# Output of a DFT surrogate for materials that may not exist (not simulated directly)

formula; space group; theory; remark; result
Ca4PdN2; Cmcm, No. 63; ML-r2SCAN; -; predicted band gap 0.00 eV
InF3; P6_3/m, No. 176; ML-r2SCAN; -; hole effective mass mp* 8.9 m₀
Cd(0001) in contact with olivine-type BeAl2O4(101); -; ML-r2SCAN+rVV10; this method failed a lab check; W_sep 0.67 J m⁻²
Au2BiAs; Pbcm, No. 57; ML-HSE06; -; predicted band gap 0.00 eV
CsSnTaO5; C2/c, No. 15; ML-r2SCAN; -; CBM effective mass 0.51 m₀
ordered Mg0.2Cd0.8Se(11-20) surface; P3m1, No. 156; an ML model of the study of adsorption in HSE06+D4 (starting from r2SCAN's structures); -; E_ads(S) from HSE06+D4 0.65 eV
ZrMoO2F6; Amm2, No. 38; ML-r2SCAN+U; -; shear modulus G 29.8 GPa
cubic RuSe2; -; ML-r2SCAN+rVV10; -; CBM effective mass 0.263 m₀